Estimates from a network trained on simulations for known or invented materials (not first-principles results)

With ML-DFT-r2SCAN, we obtain for the titanium niobium boride TiNbB4 (#191) a root-mean-square Fermi velocity of 8 ×10⁵ m/s.
Calculations on the Y-Ni-Ga compound Y4Ni3Ga16 (#123) with ML-DFT-r2SCAN yield a spectral reflectance R(λ) at 550 nm of 62 %.
Calculations on the yttrium silver arsenide YAgAs2 (#62) with ML-DFT-r2SCAN yield a width of the photon-energy range with hyperbolic dispersion of 0.02 eV.
With ML-HSE06+D3, we obtain for Ge7Te12F4 (P-4) a magnetic moment of 0.00 μB/atom.
Calculations on Zr3Co4Al2 (C2/m) with ML-DFT-r2SCAN yield a mean-field ordering temperature of 522 K.
With ML-DFT-r2SCAN, we obtain for C16H16As2O3S (#2) a r²SCAN bandgap excluding SOC of 3.0 eV.
With ML-r²SCAN+rVV10, we obtain for La4MnZnSO7 (#82) a θCW of -45 K.
With ML-DFT-r2SCAN, we obtain for HfMg2AlRh6Au2 (#123) a max. plasma freq. of 4.3 eV.